- LiYAg₂Sb₂ (#164), neutral Y vacancy defect (Vac_Y), Y-rich chemical potentials: ML-r2SCAN defect formation energy 3.02 eV
- Al₈Sb₇P (#216), Sb vacancy defect (Vac_Sb): ML-DD-RSH-CAM (remark: further charges may be stable) donor level (+1/0) above E_v 0.91 eV
- P21/m ZrSe3(001) on Pm-3m Ca3BiN(110): ML-r2SCAN+rVV10 (remark: this method failed a lab check) work of separation per unit area 0.90 J/m^2
- CrMgF5 (C2/c), neutral Cr vacancy, Cr-rich: ML-r2SCAN defect formation energy 11.31 eV
- amorphous Ta₀.₂₈Mg₀.₂₅P₀.₂₅Si₀.₂₂O₂.₀₂: ML-r2SCAN (remark: a learned potential made the glass) ε_s 8.2
- In₀.₂₅Ga₀.₇₅As₀.₀₆₂₅P₀.₉₃₇₅/In₀.₁₂₅Al₀.₆₈₇₅Ga₀.₁₈₇₅P heterostructure, pseudomorphic on GaAs(001): ML-HSE06+SOC (remark: this method failed a lab check) conduction band offset E_c(In₀.₁₂₅Al₀.₆₈₇₅Ga₀.₁₈₇₅P) − E_c(In₀.₂₅Ga₀.₇₅As₀.₀₆₂₅P₀.₉₃₇₅) -0.34 eV
- Na₃AlSe₃ (11-1) surface (#12): ML-r2SCAN surface energy γ 0.28 J/m^2
- tetragonal RbN₃(112)/cubic Mg₂Sn(110) stack: ML-r2SCAN+rVV10 (remark: this method failed a lab check) work of separation per unit area 0.58 J/m^2